Output of a DFT surrogate for known or invented materials (not first-principles results)

film of rhombohedral cesium oxide (0001) on cubic calcium titanate (110) | ML-r²SCAN+rVV10 | shortest interfacial contact distance 3.2 angstrom
La2Rh2CuGe3 (space group Amm2) | ML-r²SCAN | spectral width of the hyperbolic regime 0.00 eV